Surrogate-model predictions for real and hypothetical materials (not simulated directly).

* Gd<sub>7</sub>YGa<sub>8</sub>O<sub>24</sub> [Cm]: ML-r2SCAN shear modulus 90 GPa
* InGa<sub>5</sub>N<sub>6</sub> [P3m1], Ga_In + In_Ga antisite pair, charge: 0: ML-r2SCAN energy to exchange two nearby atoms -0.56 eV
* BaNiBiAs [P4/nmm]: ML-r²SCAN+rVV10 bulk modulus 53 GPa
* a-Al<sub>0.6</sub>Y<sub>0.2</sub>Si<sub>0.2</sub>O<sub>0.64</sub>N<sub>0.64</sub>: ML-r2SCAN (remark: a learned potential made the glass) static dielectric constant 11.6
* La3AsTe3 [I4132]: ML-r²SCAN+rVV10 mean electron mass 0.41 m_e
* Co<sub>70</sub>Si<sub>17</sub>Mg<sub>13</sub> metallic glass: ML-r2SCAN (remark: a learned potential made the glass; the modulus is about 15% above a fully relaxed glass's) Young's modulus 140 GPa
* KFe6Ge3Te6Au2 [P3m1]: ML-r²SCAN+rVV10 energy of formation -0.11 eV/atom
* KSb2(PO4)(SO4)2 [P-1], (100) surface, from the bulk band edges: ML-r2SCAN ionization energy 7.35 eV
* RbP<sub>7</sub> [Pbcm]: ML-r²SCAN and r²SCAN+rVV10 electronic permittivity 6.16
* C<sub>10</sub>H<sub>6</sub>Cu<sub>2</sub>N<sub>4</sub> [C2/c]: ML-r²SCAN+rVV10 mean electron mass 2.8 m_e
* Ag<sub>7</sub>VS<sub>6</sub> [Pc]: ML-HSE06 estimated band gap 1.26 eV
* Al2 Ga1 In1 O6 [C2/c]: ML-r2SCAN bulk modulus 159 GPa
* Ag2CdGeSe4 [I-42m], Al on Ge's site, in the growth that favours it most: ML-r²SCAN with HSE06 band edges (remark: further charges may be stable) formation energy with Fermi level in mid gap 0.43 eV
* Cu<sub>2</sub>Ga<sub>2</sub>TeS<sub>3</sub> [C2], Rh<sub>Cu</sub>: ML-r²SCAN with HSE06 band edges (remark: further charges may be stable) transition level above valence band (+1/0) 0.54 eV
* Si<sub>0.0625</sub>Ge<sub>0.875</sub>Sn<sub>0.0625</sub>/SiGe (50% Ge) interface on a (001) Si<sub>0.1875</sub>Ge<sub>0.8125</sub> substrate: ML-HSE06 + SOC (remark: this method failed a lab check) hole barrier from the first layer into the second 0.46 eV
* SrAl<sub>4</sub>O<sub>7</sub>(001)/Sb<sub>2</sub>S<sub>3</sub>(100): ML-r²SCAN+rVV10 (remark: this method failed a lab check) work of separation 0.66 J/m²
* Ga<sub>2</sub>AsP(110) with a Sc overlayer: ML-r2SCAN interface energy -3.15 J/m²
* amorphous SiO<sub>2</sub>-doped In<sub>2</sub>O<sub>3</sub> (24.6 mol% SiO<sub>2</sub>): ML-r²SCAN+rVV10 (remark: a learned potential made the glass) formation energy -1.97 eV/atom
* Ir [Fm-3m], dilute Pt impurity: ML-r2SCAN heat of solution from its element 0.26 eV
* Bi<sub>2</sub>InTe<sub>4</sub>I [C2/m], (10-1)-oriented surface: ML-r²SCAN+rVV10 ionization energy 5.52 eV
* MgAg<sub>5</sub> [R32]: ML-r2SCAN estimated band gap 0.00 eV
* AgSn<sub>2</sub>Bi<sub>3</sub> [R-3m], (0001)-oriented surface: ML-RPBE adsorption energy of CO by RPBE -0.03 eV
* CsK<sub>2</sub>LiBr<sub>4</sub> [I4/mcm]: ML-r²SCAN+rVV10 estimated band gap 4.94 eV
* InSb<sub>3</sub>S<sub>6</sub> [R3m]: ML-r²SCAN and r²SCAN+rVV10 electronic permittivity 12.0